Surrogate-model predictions

formula & functional & remark & work of separation [J m⁻²] \\
\hline
Al(111)/Ga$_2$O$_3$(010) (β-gallia structure) interface & ML-estimated r²SCAN+rVV10 & this method failed a lab check: a work of adhesion's change between two substrates & 2.19 \\
P4/mmm TaRu(101) on P4/mmm FeNi(001) & ML-estimated r²SCAN+rVV10 & - & 5.08 \\
film of CuAu(110) on Na(100) & ML-estimated r²SCAN+rVV10 & - & 1.41 \\
film of PtTe(0001) on YPt$_2$(111) & ML-estimated r²SCAN+rVV10 & - & 1.95 \\
film of NbAs(001) on NaI(110) & ML-estimated r²SCAN+rVV10 & this method failed a lab check: work of separation & 0.9 \\
film of MgPd(100) on NbO(100) & ML-estimated r²SCAN+rVV10 & - & 3.28 \\
film of FeRh(100) on NbSe$_2$(0001) & ML-estimated r²SCAN+rVV10 & - & 2.36 \\
film of TiRe(100) on Pb(110) & ML-estimated r²SCAN+rVV10 & - & 2.67 \\